Machine-learning estimates, not calculations

{"formula": "monoclinic HfO2", "sg": "P21/c", "case": "Al on Hf's site next to interstitial vanadium (V, which isn't a vacancy)", "xc": "surrogate HSE06", "remark": "shallow levels aren't counted", "transition level below conduction band (+1/0) [eV]": 2.04}